| formula | symmetry | functional | result |
|---|---|---|---|
| Ca2FeF6 | #12 | ML-r2SCAN+U+rVV10 | E_form (SOC) -3.6 eV/atom |
| Ag4Pd | #87 | ML-DFT (r2SCAN) | R(450 nm) 55 % |